amorphous Sn44Zn29Si16Hf11 oxide
functional: ML-r2SCAN+rVV10
remark: a learned potential made the glass
density: 6.0 g/cm3